These calculated values have been blurred a little, so none is exact.

Next is C_Ga-F_i in hexagonal gallium(III) nitride (remark: C_Ga–F_i can rearrange into a lower defect; F_i can rearrange into a lower defect), where approximate HSE06 puts the binding energy (positive if they attract) (between neutral defects) at about 4.41 eV.
Modelling F as an interstitial at the interface of Si0.5Ge0.5 on Si(111) (1.95×10¹⁴ per cm²) (remark: the alloy is an ordered stand-in) with approximate HSE06, one finds that the energy relative to the main interface site (as an interstitial, in the interior of Si0.5Ge0.5) is about 0.02 eV.
The binding energy (positive if they attract) (between neutral defects) that approximate HSE06 assigns to S_P-S_P in zinc blende indium(III) phosphide (F-43m, cubic) is about -0.2 eV.
Entry for Zr_Si-Cu_i in low quartz (silicon dioxide) (remark: the host may rearrange around Zr_Si–Cu_i(-1)): approximate HSE06 transition level below conduction band (+1/-1) = about 2.3 eV.
For the conduction offset (film less substrate) of the orthorhombic ZnSb(100)/orthorhombic Sb2S3(101) heterojunction, approximate r²SCAN+rVV10 with HSE06 band edges yields about 0.96 eV.
Question: For Sn_In-V_As in CuAu-I ordered InGaAs2 (an ordered alloy), what is the transition level above valence band (+2/0) in approximate HSE06? Answer: about 0.08 eV.
We consider Te substituting for Ge or Si at the interface of Ge grown on Si0.25Ge0.75(001) (1.59×10¹⁴ per cm²) (remark: the alloy is an ordered stand-in), for which the approximate r²SCAN segregation energy (from the interior of Si0.25Ge0.75) is -0.03 eV.
The approximate r²SCAN data give the lowest energy found relative to the nearest pair (charge -2, 5.92 Å apart) for Be on Ga's site next to Zn on Ga's site in CuAu-I ordered InGaAs2 (P-4m2, an ordered alloy) as about 0.1 eV.
Next is Al on Ga's site next to F on O's site in InGaZnO4 (P2/m, an ordered alloy), where approximate r²SCAN puts the lowest energy found relative to the nearest pair (charge +1, 4.78 Å apart) at about -0.03 eV.
Going by approximate r²SCAN, the segregation energy (from the interior of Si0.25Ge0.75) for Cl_i at the Ge/Si0.25Ge0.75(001) heterointerface (1.59×10¹⁴ per cm²) (remark: another sort of site lies lower; the alloy is an ordered stand-in) should be 0.1 eV.
Within the approximate HSE06 approximation, the metastable transition level above valence band (-2/-3) for C_O-Sc_Zr in monoclinic zirconium oxide takes the value about 3.31 eV.
The short answer is that the approximate r²SCAN segregation energy (from the interior of In0.5Ga0.5As) for zinc substituted for gallium or indium at the interface between In0.5Ga0.5As and the InP(001) substrate (1.43×10¹⁴ per cm²) is 0.09 eV.
Approximate HSE06 binding energy (positive if they attract) (between neutral defects) for Mg_C-Si_C in cubic diamond (carbon): 2.39 eV.
For the electron barrier for a cubic LaSb(100) contact on B3 BeTe(100) (remark: this method failed a lab check: a barrier's change between two metals on one substrate), the approximate r²SCAN+rVV10 with HSE06 band edges value is about 1.26 eV.
Within the approximate HSE06 + SOC approximation, the hole barrier from the first layer into the second for GaAs0.875Sb0.125/GaAs on GaAs0.875Sb0.125(110) takes the value 0.2 eV.
Note on Ge on Ga's site next to interstitial O in β-Ga2O3 (C2/m): transition level above valence band (+2/+1) with approximate r²SCAN is -0.05 eV.
